Machine-learning estimates, not calculations

estimated r²SCAN+rVV10 gives tetragonal CuMnAs(100)/hexagonal Ti<sub>3</sub>Se<sub>4</sub>(10-10) a work of separation of 1.32 J m⁻².

estimated r²SCAN+rVV10 gives orthorhombic SrSn(001)/monoclinic GdNbO<sub>4</sub>(110) (remark: this method failed a lab check: work of separation) a work of separation of 1.37 J m⁻².

estimated r²SCAN+rVV10 gives the Ba(110)/TiSi<sub>2</sub>(010) (C54 type) interface (remark: this method has passed no lab check, and failed one on pairs that react) a work of separation of 1.99 J m⁻².

estimated r²SCAN+rVV10 predicts that Im-3m Li(110) on I-4 Zr3Te(100) has a work of separation of 1.54 J m⁻².

estimated r²SCAN+rVV10 gives tetragonal Mg<sub>2</sub>NF(101)/orthorhombic Sr<sub>2</sub>PdO<sub>3</sub>(001) a work of separation of 0.77 J m⁻².

estimated r²SCAN+rVV10 predicts that rhombohedral Ti<sub>8</sub>C<sub>5</sub>(01-12)/orthorhombic BiInO<sub>3</sub>(110) (remark: this method failed a lab check: work of separation) has a work of separation of 2.42 J m⁻².

estimated r²SCAN+rVV10 predicts that rhombohedral BiFeO<sub>3</sub>(11-20)/orthorhombic YScO<sub>3</sub>(100) has a work of separation of 2.81 J m⁻².

estimated r²SCAN+rVV10 predicts that trigonal SiO<sub>2</sub>(10-10)/orthorhombic Ca<sub>3</sub>Ti<sub>2</sub>O<sub>7</sub>(110) has a work of separation of 2.08 J m⁻².